ML estimates

According to ML-r²SCAN, the (130) surface of Y4AgS2 (Cmcm) has a surface formation energy of 0.89 J m⁻². According to ML-r²SCAN, averaged at 300 K, over all directions, monoclinic PbGa₂Al₂O₇ (lead gallium aluminum oxide) (C2/c) has an avg. mh* of 3.6 mₑ. According to ML-r²SCAN+rVV10, amorphous Si₂₆.₁B₁₁.₂O₅₀.₂N₁₂.₅ (remark: a learned potential made the glass) has a formation energy E_f of -2.40 eV/atom. According to ML-r²SCAN+rVV10, tetragonal ZrIn₃Ni₂Pb intermetallic (I4̄2m) has an E_form of -0.25 eV/atom. According to ML-HSE, orthorhombic Bi₂InTaO₇ (bismuth indium tantalum oxide) (Imma) has a predicted VBM–CBM gap of 3.27 eV. According to ML-r²SCAN, monoclinic Na₂FeS₃ (sodium iron sulfide) (P2₁) has a hole effective mass mp* of 4.2 mₑ. According to ML-r²SCAN, amorphous Zr₁₉.₂Si₁₂.₉La₂.₈O₅₇.₉N₇.₂ (remark: a learned potential made the glass) has a static dielectric constant of 15.9. According to ML-r²SCAN and r²SCAN+rVV10, hexagonal Be₂CON₂ (P6₃cm) has a high-frequency relative permittivity of 3.78. At the ML-r²SCAN level, amorphous W68B19Si13 (remark: a learned potential made the glass) shows a mass density ρm of 15.75 g cm⁻³. According to ML-HSE06 + SOC, a zinc telluride/In₀.₂₅Ga₀.₇₅Sb heterostructure (substrate: GaSb(001)) (remark: this method failed a lab check) has a conduction band offset Ec(In₀.₂₅Ga₀.₇₅Sb) − Ec(ZnTe) of -0.74 eV. At the ML-r²SCAN and HSE06 level, orthorhombic K₃Zn₂O₈ (potassium zinc oxide) (Pnnm) shows a high-frequency relative permittivity of 2.54. According to ML-r²SCAN+rVV10, Na10Cr2Bi3As5S20 (P-1) has a bulk modulus B0 of 30.3 GPa. At the ML-r²SCAN+rVV10 with HSE06 band edges level, the gold(001)/magnesium carbonate (101̄4) (calcite structure) interface shows a φBn of 3.32 eV. According to ML-HSE, the (112̄0) facet of trigonal CsNaAsH (P3m1) (from the bulk band edges) has an ionization potential (IP) of 3.07 eV. At the ML-r²SCAN+rVV10 level, rhodium(110)/ML zirconium diselenide shows a work per unit area to rigidly separate the interface of 1.81 J m⁻². At the ML-r²SCAN and HSE06 level, orthorhombic RbTc₂F₁₁ (rubidium technetium fluoride) (Ibam) shows a high-frequency relative permittivity of 2.31. At the ML-r²SCAN level, a crystalline AgHf electrode on hafnium oxide, interfacial oxygen 4.5 nm⁻² (remark: a learned potential made the glass; this method failed a lab check) shows an effective work function of the metal on the dielectric of 3.63 eV. According to ML-r²SCAN, trigonal Ba₁₅Cd₃Ge₇Pd₉ (P3̄m1) has an E_form of -0.63 eV/atom. At the ML-r²SCAN+rVV10 level, R3̄m Bi₃Se₄(0001) with a F4̄3m gallium nitride (100) overlayer (remark: this method failed a lab check) shows a work of separation W_sep of 1.94 J m⁻². At the ML-r²SCAN level, silicon(111) covered by YIr₂ shows an interfacial energy of -0.34 J m⁻². At the ML-HSE06 + SOC level, a germanium/Si₀.₉₃₇₅Ge₀.₀₆₂₅ heterostructure (substrate: GaAs(110)) (remark: this method failed a lab check) shows a conduction band offset Ec(Si₀.₉₃₇₅Ge₀.₀₆₂₅) − Ec(Ge) of -0.42 eV. According to ML-HSE, Cd2Ti4N3 (P63mc) has a predicted VBM–CBM gap of 0.00 eV. According to an ML model of a dielectric-dependent hybrid + SOC, β-Al0.75In0.25GaO3/β-AlGaO3 on β-Al0.25Ga1.75O3(010) (remark: this method failed a lab check) has a valence band offset Ev(β-Al₀.₇₅In₀.₂₅GaO₃) − Ev(β-AlGaO₃) of 0.03 eV. At the ML-r²SCAN+rVV10 with HSE06 band edges level, a Fm3̄m lithium chloride (100)/P2/c holmium tantalate (010) heterostructure (remark: 4f levels left out) shows a valence band offset Ev(LiCl) − Ev(HoTaO₄) of 0.50 eV.